All results below come from a machine-learned surrogate that estimates what the named method would give; none is a calculation or measurement. Some random noise has been added.

Entry for C-ended WC(0001) (tungsten carbide structure) coated with Os(0001), with an amount of Mn equivalent to 3/4 ML at the boundary (remark: this method has passed no lab check, and failed one on pairs that react): estimated r2SCAN+rVV10 relaxed work of adhesion = 4.5 J/m².
Turning to Zn occupying one Ge site sitting between the Bi (arsenic type) film and the Ge(001) surface (remark: an idealized interface), the estimated r2SCAN interfacial segregation energy (energy at the preferred interface site, taking the semiconductor interior as zero) amounts to about -0.6 eV.
What does estimated r2SCAN give for the work of separation of the Rh(111)/β-gallia-type Ga2O3(100) stack with 10.4 atoms of O per square nanometre between the layers (remark: not checked against measurements)? 0.1 J/m2.
Q: What is the estimated HSE06 defect-defect binding energy for Na at an interstitial site directly beside the Cu-on-Si substitution in silicon (remark: all defects neutral)? A: 1.3 eV.
Estimated total binding energy (neutral cluster relative to all its separate neutral parts, positive if bound) for the vacancy-dopant cluster Si3SeV in germanium (estimated HSE06): 2.10 eV.
Within estimated HSE06, the association energy (energy released on pairing, with all species neutral) for the centre in SiC (F-43m) resulting from the capture of Zn at an interstitial site by the C vacancy comes to 4.3 eV.
For a system consisting of the Ni(001)/baddeleyite-type HfO2(001) boundary decorated with O at an areal density of 11.4 nm^-2 (remark: this method failed a lab check: a work of adhesion's change between two substrates), the estimated r2SCAN+rVV10 interfacial work of separation is 0.7 J/m2.
[estimated r2SCAN] The work of adhesion (energy per area to part the interface into relaxed surfaces, leaving the impurity where the energy is lower) for an interface holding 1.0e15 O atoms per square centimetre between TiN(001) and Y2O3(110) (bixbyite structure) (remark: not checked against measurements) is 1.2 J/m².
If you need the interfacial segregation energy (energy at the preferred interface site, taking the semiconductor interior as zero) for the HfGe2/Si(110) heterointerface hosting a single P atom replacing Si (remark: an idealized interface), estimated r2SCAN gives -1.4 eV.
Q: What is the estimated HSE06 binding energy (energy released when two neutral defects form a neutral pair) for the first-neighbour pair formed by a single Li adatom and an added Cr atom on top of the layer in monolayer MoSe2? A: 0.82 eV.
Method: estimated r2SCAN+rVV10; property: relaxed interfacial work of separation; structure: an interface holding 0.62 ML of Cr between NiAl(110) and rutile-type MgF2(100) (remark: this method failed a lab check: a work of adhesion's change between two substrates); value: about 0.5 J/m2.
Checked the estimated r2SCAN segregation energy (negative when the best interface site is more stable than a site inside the semiconductor) for the Na_i defect where YGe (CrB type) meets Ge(001) (remark: an idealized interface) and got -1.33 eV.
Question: For a pair of adjacent defects in zinc-blende GaSb comprising the Na_i defect and the Mn interstitial, what is the binding energy (drop in energy from two distant neutral defects to one neutral pair) in estimated HSE06? Answer: 0.9 eV.
Note that the estimated r2SCAN bulk-to-interface transfer energy (dopant energy at the best interface site minus that in the semiconductor) for the Al_Si substitutional defect at the interface of ErSi (CrB type) on Si(110) (remark: an idealized interface) is -0.91 eV.
With estimated r2SCAN, the interface segregation energy for the LaGe/Si(111) heterointerface hosting Sn on the Si sublattice (remark: an idealized interface) is -0.6 eV.
Q: What is the estimated r2SCAN dopant segregation energy for the S-on-Ge substitution at the interface of Ge(001) with an overlayer of amorphous SiO2 (remark: an idealized interface; a learned potential made the glass)? A: -1.5 eV.
Estimated r2SCAN+rVV10 predicts the relaxed work of separation (impurity left on the energetically preferred surface) for a layer of Cr(110) on a substrate of Si2N2O(110) (sinoite structure) with 9.2 atoms/nm² of B sandwiched between them (remark: this method failed its lab check) to be 2.16 J/m².
Within estimated HSE06, the defect-pair binding energy for the Te-on-O substitution and the Ru_i defect in adjacent positions in the ZnO lattice (remark: all defects neutral) comes to 0.31 eV.
